Surrogate-model predictions

HfO2, +1 state of P_O with a neighbouring V_O, monoclinic by ML-r2SCAN → migration barrier 2.57 eV
monoclinic ZrO2 in P21/c, Ta on the Zr sublattice immediately neighbouring Be on the Zr sublattice by estimated HSE06 (remark: shallow levels aren't counted) → distance of the +2/+1 level below the conduction band 4.59 eV
SiC, Sn substituting C and migrating via a C vacancy in the +1 charge state, 3C by ML-estimated r2SCAN → diffusion barrier 7.08 eV
α-Al2O3, C at a site normally held by Al with the N_i defect as its nearest neighbour by ML-HSE06 (remark: shallow levels aren't counted) → -2/-3 charge-state transition energy above the VBM 6.93 eV
HfZrO4 in Pc, Ga substituting for O directly beside Fe on the Hf sublattice, an ordered alloy by estimated HSE06 (remark: shallow levels aren't counted) → ε(+3/+1) − E_V 2.49 eV
Si-I, nearest-neighbor pair of the Si vacancy and Cr replacing a Si atom by surrogate HSE06 (remark: shallow levels aren't counted) → thermodynamic +1/0 level above the valence band 0.22 eV
wurtzite GaN in P63mc, Ti on Ga's site next to interstitial Cl by estimated HSE06 → binding energy (positive if they attract) (Ti_Ga(0) + Cl_i(-1) → Ti_Ga–Cl_i(-1)) 0.82 eV
α-SnO, extra, interstitial lithium atom paired with interstitial lithium by ML-predicted HSE06 → binding energy (positive if they attract) (Fermi level at mid-gap) -0.03 eV
diamond-cubic Ge in Fd-3m, substitutional N on the Ge site paired with a single Zn atom replacing Ge at nearest-neighbour distance by ML-HSE06 → binding energy associated with N_Ge(+1) + Zn_Ge(-2) → N_Ge–Zn_Ge(-1) 1.41 eV
rutile GeO2 in P42/mnm, nearest-neighbour pair of an interstitial Ge atom and Ni at an interstitial site by ML-estimated HSE06 → binding energy with the Fermi level at mid-gap -0.71 eV
w-AlN, nearest-neighbor pair of titanium in place of one aluminum atom and substitutional iron on the aluminum sublattice by ML-estimated HSE06 (remark: shallow levels aren't counted) → E(+1/0) − E_VBM 2.6 eV
YF3 in Pnma, La atom at an interstitial site, q = +3, orthorhombic by surrogate r2SCAN → diffusion barrier 2.05 eV
bixbyite In2O3 in Ia-3, nearest-neighbor pair of Si at an O site and a Hf_In substitution by ML-predicted HSE06 (remark: shallow levels aren't counted) → location of ε(+1/0) above the valence band edge 2.1 eV
quartz (SiO2) in P3221, N_O-V_Si complex by surrogate HSE06 (remark: shallow levels aren't counted) → transition level above valence band (-3/-5) 7.15 eV
c-boron nitride, pair made of interstitial vanadium and a Ta substitutional on B by ML-estimated HSE06 (remark: shallow levels aren't counted) → E(0/+) - E_VBM 4.06 eV